{"compound": "chalcopyrite lithium gallium selenide", "method": "ML-HSE06 hybrid DFT", "estimated Eg [eV]": 3.19}
{"compound": "Rb2AgF7", "space_group": "C2/m, monoclinic", "method": "ML-r²SCAN+rVV10", "effective mass of electrons [m0]": 4.3}
{"compound": "amorphous Al–Mg–Sc–Si–O (26.9 at.% Al, 8.7 at.% Mg, 4.1 at.% Sc, 1.7 at.% Si and 58.6 at.% O)", "method": "ML-r2SCAN meta-GGA", "remark": "a learned potential made the glass", "E_form [eV per atom]": -3.13}
{"compound": "CuAl/c-BN(001) contact", "method": "ML-r²SCAN with HSE06 band edges", "remark": "this method failed a lab check", "n-type Schottky barrier height [eV]": 2.92}
{"compound": "amorphous Fe53Co19Zr28", "method": "ML-r2SCAN meta-GGA", "remark": "a learned potential made the glass; the modulus is about 15% above a fully relaxed glass's", "E-modulus [GPa]": 115}
{"compound": "amorphous GaAsSbSe (atomic ratio Ga:As:Sb:Se = 4:25:14:57)", "method": "ML-r²SCAN+rVV10", "remark": "a learned potential made the glass", "volumetric mass density [g/cm³]": 4.74}
{"compound": "wolframite indium niobate", "system": "vacancy on the niobium sublattice", "method": "ML-HSE06 hybrid DFT", "remark": "further charges may be stable", "trap level Et − Ev (0/−1) [eV]": 2.17}
{"compound": "La6CoNi", "space_group": "P4/nmm, tetragonal", "method": "ML-r²SCAN+rVV10", "formation enthalpy [eV per atom]": -0.03}
{"compound": "amorphous SnGeTeS (atomic ratio Sn:Ge:Te:S = 23:14:37:26)", "method": "ML-r²SCAN+rVV10", "remark": "a learned potential made the glass", "E_form [eV per atom]": -0.16}
{"compound": "K12Tl4Ga3Pb2C6", "space_group": "Pm, monoclinic", "method": "ML-r2SCAN meta-GGA", "estimated Eg [eV]": 0.00}
{"compound": "Hg0.6875Cd0.0625Mg0.25S0.6875Te0.3125/In0.5Al0.5As on InP(110)", "method": "ML-HSE06 with spin–orbit coupling", "remark": "this method failed a lab check", "conduction band offset (In0.5Al0.5As relative to Hg0.6875Cd0.0625Mg0.25S0.6875Te0.3125) [eV]": 0.81}
{"compound": "C12H7Br4TlMg2S", "space_group": "P-1, triclinic", "method": "ML-r²SCAN+rVV10", "formation enthalpy [eV per atom]": -0.28}